Machine-learning estimates, not calculations

wurtzite GaN (P63mc), As substituting for N directly beside the Y_Ga substitutional defect; estimated HSE06; binding energy associated with As_N(+1) + Y_Ga(0) → As_N–Y_Ga(+1): -0.16 eV
diamond cubic Si (Fd-3m), N_i interstitial beside an extra, interstitial lithium atom; ML-estimated HSE06; binding energy (positive if they attract) (between neutral defects): 1.66 eV
zinc-blende GaAs, O on As's site next to O on As's site; surrogate HSE06; binding energy, neutral complex from neutral partners: 1.29 eV
InGaZnO4 (P2/m), Ba_In substitutional defect and a vacancy on the O sublattice side by side, an ordered alloy; estimated HSE06; binding energy (positive if they attract) (Ba_In(-1) + v_O(+2) → Ba_In–v_O(+1)): 1.2 eV
alpha-Al2O3 (R-3c), substitutional La on the Al site adjacent to substitutional Sn on the Al site; ML-predicted HSE06; binding energy (positive if they attract) (La_Al(0) + Sn_Al(-1) → La_Al–Sn_Al(-1)): 0.36 eV
4H-SiC, Zr substituting for C with the O-on-C substitution as its nearest neighbour; surrogate HSE06; binding energy, neutral complex from neutral partners: 1.55 eV
wurtzite AlN, Ag_Al substitutional defect in the first coordination shell of Ni at an interstitial site; ML-HSE06; binding energy (positive if they attract) (Ag_Al(-2) + Ni_i(0) → Ag_Al–Ni_i(-2)): 0.57 eV
monoclinic HfO2 (P21/c), Be_Hf-Na_Hf pair; surrogate HSE06; binding energy associated with Be_Hf(-2) + Na_Hf(-1) → Be_Hf–Na_Hf(-3): 1.09 eV
m-ZrO2, extra, interstitial Na atom beside In replacing a Zr atom; ML-HSE06; binding energy (positive if they attract) (Fermi level at mid-gap): 0.47 eV
quartz (SiO2) (P3221), complex of a P_Si substitution and an extra, interstitial N atom; surrogate HSE06; complex binding energy, P_Si(+1) + N_i(+1) → P_Si–N_i(+2): -1.38 eV
wurtzite ZnO, Si_Zn-N_i pair; estimated HSE06; energy lowering upon pairing, Si_Zn(+2) + N_i(-1) → Si_Zn–N_i(+1): 1.78 eV